# ML estimates for real and hypothetical materials (not calculations)

Within ML-DFT-r2SCAN, Ni₂FeF₆ [C2/c] is found to have an enthalpy of formation of -2.24 eV atom⁻¹. SrCaCuSb₂ [Cmc2₁] was studied in ML-r2SCAN+rVV10, where its enthalpy of formation equals -0.87 eV atom⁻¹. Mg₂CuAu₈ [Immm] was studied in ML-DFT-r2SCAN, where its enthalpy of formation equals -0.25 eV atom⁻¹. Within ML-DFT-r2SCAN, VRuP₂ [P2₁/m] is found to have an enthalpy of formation of -0.71 eV atom⁻¹. Fe₄W₃O₁₅ [R3] was studied in ML-r2SCAN+U, where its enthalpy of formation equals -1.88 eV atom⁻¹. Within ML-r2SCAN+rVV10, KSn₂Br₅ [P2₁/m] is found to have an enthalpy of formation of -1.12 eV atom⁻¹. Within ML-rev-vdW-DF2, Sr₄La₄Ga₃AlO₁₆ [Cm] is found to have an enthalpy of formation of -3.02 eV atom⁻¹. RbAg₂TaSe₄ [Ama2] was studied in ML-r2SCAN+rVV10, where its enthalpy of formation equals -0.76 eV atom⁻¹.